# Surrogate-model predictions for materials that may not exist (not first-principles results)

crystal & space group & method & result \\
\hline
Sr2La4Be23P & P312 & ML-r²SCAN & C_abs/V of a small sphere in water (400–700 nm) 18 μm²/μm³ \\
CsTaWO6 & P4_122, no. 91 & ML-r²SCAN & Pugh's ratio B/G 2.0 \\